Surrogate-model predictions

ML-predicted HSE06 gives the first-neighbour pair formed by the Cu interstitial and one Al atom in place of a host B atom in h-BN (P63/mmc) (remark: shallow levels aren't counted) a +2/+1 ionization level above the VBM of 0.6 eV. surrogate HSE06 gives a niobium atom occupying a hafnium site paired with titanium at a hafnium site in monoclinic HfO2 (remark: shallow levels aren't counted) a transition level above valence band (0/-1) of 4 eV.